Predictions of a model fitted to DFT for known or invented materials.

ML-RPBE run on CaPt3 (1 1 1) surface (space group Pm-3m, cubic) finished: CH3 adsorption energy (RPBE) = 0.66 eV
ML-r²SCAN+rVV10 with HSE06 band edges run on monolayer GaSe on TiTe2 (remark: this method failed a lab check) finished: n-type Schottky barrier height = 1.58 eV
ML-r²SCAN+rVV10 run on Ca5Zn4Ga2Bi5 (space group P42/mcm) finished: E_form = -0.56 eV atom⁻¹
ML-r²SCAN+rVV10 run on As2Ba4Te (0 1 -1) surface (space group P1, triclinic), from the bulk band edges finished: ionization potential = 3.13 eV
ML-r2SCAN run on O8PtTi3 (space group R-3m, rhombohedral) finished: estimated band-gap energy = 1.54 eV
ML-r2SCAN run on NiNb2N4 (space group P-1) finished: static εr = 36.0
ML-r²SCAN+rVV10 with HSE06 band edges run on Sb(01-12)–1L-ZrNCl interface (remark: this method failed a lab check) finished: n-type Schottky barrier height = 0.19 eV
ML-r2SCAN run on YSi4In (space group P2/m) finished: bulk modulus B = 73 GPa
ML-r²SCAN+rVV10 run on a-Si-Hf-O (cation ratio Si:Hf = 63:37) (remark: a learned potential made the glass) finished: elastic modulus = 78 GPa
ML-r²SCAN+rVV10 run on Po2Rb3S2Ta (space group Fmm2, orthorhombic) finished: estimated band-gap energy = 1.76 eV
ML-r²SCAN and r²SCAN+rVV10 run on PS2Sb2 (space group C2/m, monoclinic) finished: high-frequency dielectric constant = 13.3
ML-r²SCAN with HSE06 band edges run on Mg2SiSe4 (space group Pnma), P on Si's site, in the growth that favours it most (remark: further charges may be stable) finished: defect formation energy at mid-gap = 1.09 eV
ML-r²SCAN with hybrid band edges run on amorphous Ti0.8Si0.2O1.71N0.19 on Si3Ge (remark: a learned potential made the glass; this method failed a lab check) finished: electron barrier height = 0.45 eV
ML-r²SCAN+rVV10 with HSE06 band edges run on GeSe2 (space group I-42d, tetragonal), P incorporated on the Ge sublattice, in the growth that favours it most (remark: further charges may be stable) finished: defect formation energy at mid-gap = 0.71 eV
ML-HSE06 + SOC run on Hg0.5625Cd0.4375S0.25Se0.75/AlSb heterojunction (substrate: AlAs(001)) (remark: this method failed a lab check) finished: valence band offset (Hg0.5625Cd0.4375S0.25Se0.75 relative to AlSb) = -0.93 eV
ML-r²SCAN+rVV10 run on Fm-3m AgBr(110) on Im-3 IrC3(110), fit 2 (remark: this method failed a lab check) finished: work per unit area to separate the interface into two free surfaces = 1.27 J/m²